Machine-learning estimates, not calculations

Compound; System; Theory; Complex binding energy, Li_Hf(-3) + N_i(-3) → Li_Hf–N_i(-6) [eV]
monoclinic HfO2; complex of a lithium atom occupying a hafnium site and a nitrogen atom at an interstitial site; ML-predicted HSE06; -1.32